Calculated results with some random noise added

approximate HSE06 predicts that an aluminum–hydrogen defect pair (Al_C–H_i) in diamond (C) has a binding energy E_b for Al_C^1- + H_i^1+ → (Al_C-H_i)^0 (energy cost of separating the pair) of 2.08 eV.